Estimates for ideal, clean interfaces

With ML-estimated r2SCAN+rVV10, we obtain for tetragonal CuAl₂ (101)/orthorhombic KO (111) (remark: this method failed a lab check: work of separation) a separation work of 0.48 J m-2. With ML-estimated r2SCAN+rVV10, we obtain for hexagonal CoSn (101̄0)/rhombohedral YOF (0001) (remark: this method failed a lab check: work of separation) a separation work of 0.49 J m-2. Calculations on cubic TiRu (110)/tetragonal ZrSiSe (001) with ML-estimated r2SCAN+rVV10 yield a separation work of 1.96 J m-2. With ML-estimated r2SCAN+rVV10, we obtain for orthorhombic RuB₂ (001)/tetragonal SnO₂ (100) (remark: this method failed a lab check: work of separation) a separation work of 1.91 J m-2. With ML-estimated r2SCAN+rVV10, we obtain for hexagonal MoP (101̄0)/orthorhombic Cu₃PSe₄ (110) (remark: this method failed a lab check: work of separation) a separation work of 0.87 J m-2. With ML-estimated r2SCAN+rVV10, we obtain for cubic ErAuSn (110)/cubic K₂S (111) a separation work of 0.59 J m-2. Calculations on P63/mmc Pt2Si3(0001) on Pnma SrCaGe(100) with ML-estimated r2SCAN+rVV10 (remark: this method failed a lab check: work of separation) yield a separation work of 1.8 J m-2. With ML-estimated r2SCAN+rVV10, we obtain for Rh(001) on TaC(110) (rock salt structure) (remark: this method has passed no lab check, and failed one on pairs that react) an ideal work of separation (W_sep) of 5.45 J m-2.